Neural-network predictions for known or invented materials (not calculations).

ML-r2SCAN+rVV10 with HSE06 band edges predicts that a film of LaZn(110) on palladium(II) selenide (110) (remark: this method failed a lab check) has an n-type barrier height of -0.01 eV. ML-r2SCAN with HSE06 band edges predicts that a $\mathrm{F_{O}}$ center in triclinic Y$_{11}$ThTa$_{3}$TcO$_{28}$ (P1, no. 1) (under the most favorable growth conditions for the defect) (remark: further charges may be stable) has an E$_{form}$ (E$_{F}$ at midgap) of 0.11 eV. ML-r2SCAN+rVV10 with HSE06 band edges predicts that monolayer HfS2 on Al(111) (remark: this method failed a lab check) has an n-type barrier height of 0.28 eV. ML-r²SCAN predicts that tetragonal lithium iodate(001) surface (from the bulk band edges) has an ionization potential of 7.08 eV. ML-r²SCAN gives orthorhombic Ca$_{2}$TaN$_{3}$(100) surface (Cmc2$_{1}$, no. 36) an ionization potential of 3.13 eV. ML-r2SCAN+rVV10 gives a neutral $\mathrm{V_{O}}$ center in orthorhombic Si$_{4}$ON$_{4}$H$_{2}$ (Cmc2$_{1}$, no. 36) (oxygen chemical potential at its upper limit) a defect formation energy of 5.17 eV. an ML model of a dielectric-dependent hybrid + SOC gives the Y$_{0.5}$Bi$_{0.5}$LuO$_{3}$/potassium tantalate interface on a (001) SrZrO$_{3}$ substrate (remark: this method failed a lab check) a valence band discontinuity ΔE$_{v}$ (positive if higher in Y$_{0.5}$Bi$_{0.5}$LuO$_{3}$) of 0.78 eV. ML-r²SCAN gives monoclinic Pb$_{2}$Bi$_{2}$O$_{5}$(011) surface (P2$_{1}$/c, no. 14) (from the bulk band edges) an ionization potential of 4.88 eV. ML-r2SCAN+rVV10 predicts that Ba3La2UP6 (C2/m, #12) has a predicted bandgap energy of 0.79 eV. ML-r²SCAN gives monoclinic CsNpPuO$_{6}$(010) surface (C2/m, no. 12) an ionization potential of 4.70 eV. ML-GW (G0W0@r2SCAN) predicts that triclinic C$_{14}$H$_{10}$FNO$_{2}$ (P$\bar{1}$, no. 2) has a predicted bandgap energy of 4.61 eV. ML-r²SCAN predicts that orthorhombic PaZn$_{5}$ (Immm, no. 71) has a bulk modulus B of 103 GPa. ML-r²SCAN gives monoclinic Na$_{2}$Pd$_{2}$Sb (C2/c, no. 15) a free-carrier plasma frequency of 2.63 eV. ML-r²SCAN gives the (212) surface of Hf2Pd2In (P42/mnm) a surface energy σ of 1.73 J m⁻². ML-r2SCAN+rVV10 with HSE06 band edges predicts that palladium(111)/diamond-type carbon(001) has an n-type barrier height of 4.44 eV. ML-r²SCAN gives cubic ordered FeGa$_{0.5}$In$_{0.5}$(211) surface (Fm$\bar{3}$m, no. 225) a work function φ of 4.27 eV.